Neither calculated nor measured, every value below is a machine-learned model's estimate of what the named method would find. Some random noise has been added.

Estimated pair binding energy for neutral pair from neutral constituents (energy cost of separating the pair) for a nearest-neighbor Y_{Si}–Coᵢ pair in zircon-type ZrSiO₄ (ML-HSE): about 5.9 eV.
The value we adopt for the ML-r²SCAN relaxed work of separation (impurity left on the energetically preferred surface) of a layer of Cu (111) on a substrate of Ta3N5 (011) with C at a dose of 1.8e14 cm^-2 sandwiched between them (remark: not checked against measurements) is 1.1 J m-2.
Property: complex binding energy (neutral pair from neutral constituents, positive means attraction); system: Fe on Ge's site next to interstitial Li in diamond-cubic Ge (Fd-3m); ML-HSE value: 1.1 eV.
For a substitutional Be atom placed at the PdCu3-on-Si (111) interface (remark: an idealized interface), the dopant segregation energy (positive if the dopant prefers the semiconductor interior to every interface site) at the ML-r²SCAN level of theory is about -1.7 eV.
Note on the Sn-on-Si substitution at the interface of Nb3Ge on Si (001) (remark: an idealized interface): interfacial dopant segregation energy with ML-r²SCAN is about -0.56 eV.
Method: ML-HSE; property: binding energy of the added interstitial; structure: the Li interstitial trapped by a complex of one vacancy and four Zn on adjoining lattice sites in diamond-cubic Ge (remark: all defects neutral); value: about 1.05 eV.
For Sb (0001) on Ti-terminated Ti2SnC (0001) with C impurities at 6.8e14 cm⁻² trapped beneath the film (remark: not checked against measurements), the relaxed separation energy per unit area expected from ML-r²SCAN is 0.8 J m-2.
